Calculated results with some random noise added

Formula & Symmetry & Case & Functional & Remark & Result \\
\hline
o-HfO2 & Pca21 & C substituting for O paired with substitutional Y on the Hf sublattice & approximate HSE06 & - & charge-neutral pair binding energy 2.7 eV \\
bixbyite In2O3 & Ia-3 & C atom occupying an O site next to Zr on the In site & approximate HSE06 & C_O–Zr_In(+7) may not be converged; the host may rearrange around C_O–Zr_In(+5); C_O–Zr_In(+5) may not be converged & transition level above valence band (+7/+5) 0.82 eV \\
crystalline InGaZnO4, with Ga and Zn ordered in rows & - & Zn-on-Ga substitution in the first coordination shell of a vacancy on the O sublattice & approximate HSE06 & - & +1/-1 level, VBM-referenced 2.77 eV \\
rhombohedral LaAlO3 & - & +1 state of the Br interstitial & approximate r2SCAN & - & activation energy for migration (in all three dimensions) 1.43 eV \\
BN & F-43m & complex of magnesium replacing a boron atom and a vacancy on the boron site & approximate HSE06 & Mg_B–v_B(+1) can rearrange into a lower defect; the host may rearrange around Mg_B–v_B(+1); Mg_B–v_B can rearrange into a lower defect & binding energy (positive if they attract) (Mg_B(0) + v_B(+1) → Mg_B–v_B(+1)) 1.09 eV \\
4H-SiC & - & Ge on Si's site next to a vacancy of C & approximate HSE06 & - & energy of the +2/+1 transition above the valence band top 1.89 eV \\
alpha-GaN & - & substitutional C on the N sublattice next to the Ga vacancy & approximate HSE06 & C_N–v_Ga(0) can rearrange into a lower defect; C_N–v_Ga can rearrange into a lower defect & binding energy (positive if they attract) (between neutral defects) 2.68 eV \\
β-Ga2O3 & - & C on O's site next to interstitial Li & approximate HSE06 & C_O–Li_i(+5) may not be converged; the host may rearrange around C_O–Li_i(+4); the host may rearrange around C_O–Li_i(+5) & ε(+5/+4) above the valence band maximum 2 eV \\
2H-WSe2 & P63/mmc & O on Se's site next to P on Se's site & approximate HSE06 & - & reaction energy gain for O_Se(0) + P_Se(-1) → O_Se–P_Se(-1) 0.14 eV \\
α-Al2O3 & - & C at a site normally held by O next to the Zn_Al substitutional defect & approximate HSE06 & - & binding energy of the neutral pair 2.73 eV \\
wurtzite AlN & P63mc & nearest-neighbour configuration of O at a site normally held by N and an extra H atom between lattice sites & approximate HSE06 & - & binding energy (positive if they attract) (Fermi level at mid-gap) 0.13 eV \\
SiGe, ordered as zinc blende (the real alloy is random) & - & complex of a vacancy on the silicon site and an oxygen interstitial & approximate HSE06 & v_Si–O_i(0) can rearrange into a lower defect & binding energy at E_F = the valence band's top 1.32 eV \\
diamond cubic Si & Fd-3m & C at an interstitial site immediately neighbouring Sb on the Si sublattice & approximate HSE06 & - & energy gain upon Sb_Si(+1) + C_i(0) → Sb_Si–C_i(+1) 0.28 eV \\
bulk 2H-WS2 & - & interstitially diffusing Hf [0] & approximate r2SCAN & In r2SCAN a form with the displaced host atom further from the guest, or the host further rearranged, lies up to 0.2 eV below the lowest compact form; If the spin changes on the way, to 2 unpaired electrons, the barrier in r2SCAN could be as low as 0.64 eV; If the spin changes on the way, to 2 unpaired electrons, the barrier in HSE06 could be as low as 0.69 eV & migration barrier (within the (0 0 1) plane) 0.42 eV \\
diamond-cubic Ge & - & Ga on Ge's site next to P on Ge's site & approximate HSE06 & - & binding energy (positive if they attract) (between neutral defects) 1.01 eV \\
MgO & Fm-3m & nearest-neighbour configuration of Sc occupying one Mg site and the Sc_Mg substitutional defect & approximate HSE06 & - & +2/+1 level relative to the VBM 5.63 eV \\
monoclinic ZrO2 & - & complex of Cl on the O site and Hf in place of one Zr atom & approximate HSE06 & Cl_O–Hf_Zr(+3) has rearranged away from the named sites; the host may rearrange around Cl_O–Hf_Zr(+3) & transition level below conduction band (+3/+1) 4.56 eV \\
α-quartz SiO2 & - & vacancy on the Si sublattice immediately neighbouring a vacant O site & approximate HSE06 & a lower state of v_O–v_Si(+2) may be missing; v_O–v_Si(+2) may not be converged & complex binding energy with E_F at the valence band's top 3.89 eV \\
C & Fd-3m & Sn_C-Sn_C complex & approximate HSE06 & Sn_C–Sn_C(0) may not be converged & complex binding energy, Sn_C(0) + Sn_C(0) → Sn_C–Sn_C(0) -4.49 eV \\
zinc-blende GaP & F-43m & N atom occupying a P site paired with a Si_Ga substitution & approximate HSE06 & - & binding energy (positive if they attract) (N_P(0) + Si_Ga(+1) + e⁻ → N_P–Si_Ga(0)) 0.2 eV \\
TaN & P-6m2 & vacancy-mediated W diffusion, WC-type, on Ta's site, paired with a vacancy of Ta & approximate r2SCAN & - & migration barrier (along [0 0 1]) 3.8 eV \\
A-La2O3 & - & substitutional Ge on the La site in the first coordination shell of one Si atom in place of a host La atom & approximate HSE06 & - & complex binding energy with E_F at mid-gap -0.02 eV \\
hafnon (HfSiO4) & - & P_Si substitutional defect with the Ti-on-Hf substitution as its nearest neighbour & approximate HSE06 & - & complex binding energy for total charge -3 0.35 eV \\
litharge-type SnO & - & Si(i) [0] & approximate r2SCAN & In r2SCAN a form with the displaced host atom further from the guest, or the host further rearranged, lies up to 0.2 eV below the lowest compact form; In r2SCAN, at the lowest form, the triplet lies only +0.07 eV from the closed shell before it relaxes, and no path was calculated in it & activation energy for migration (within the (0 0 1) plane) 2.26 eV \\
rutile GeO2 & P42/mnm & Si_Ge-V_Ge complex & approximate HSE06 & Si_Ge–v_Ge(+2) can rearrange into a lower defect; Si_Ge–v_Ge can rearrange into a lower defect; v_Ge(0) can rearrange into a lower defect; the host may rearrange around v_Ge(0); v_Ge can rearrange into a lower defect & binding energy (positive if they attract) (Si_Ge(0) + v_Ge(0) + 2 h⁺ → Si_Ge–v_Ge(+2)) 0.33 eV \\
HfZrO4 & Pc & Ga on Hf's site next to N on O's site, an ordered alloy & approximate HSE06 & - & energy of the +2/+1 transition above the valence band top 1.8 eV \\
2H-MoS2 & - & Nb on Mo's site next to interstitial H & approximate HSE06 & - & complex binding energy for total charge 0 0.62 eV \\
YF3 & Pnma & Be atom at an interstitial site [+2], orthorhombic & approximate r2SCAN & - & long-range migration barrier (along [0 1 0]) 0.85 eV \\
Mo & - & substitutional In on the Mo sublattice diffusing with a Mo vacancy, bcc & approximate r2SCAN & - & migration barrier (in all three dimensions) 1.69 eV \\
C-type Y2O3 & - & N on O's site next to a vacancy of Y & approximate HSE06 & N_O–v_Y(-4) may not be converged & equilibrium binding energy at the conduction band's bottom -1.67 eV \\
zinc-blende AlAs & - & As-site Sb with an adjacent As vacancy [+1] & approximate HSE06 & The lowest form's or the saddle's largest moves, in the smaller cell and then in HSE06, add up to over 0.8 Å, so HSE06's value is less sure & kinetic barrier to long-range diffusion (in all three dimensions) 2.81 eV \\
zinc-blende InP & - & Be on the In sublattice as a nearest neighbour of S occupying one P site & approximate HSE06 & - & binding energy in the neutral charge state 1.79 eV \\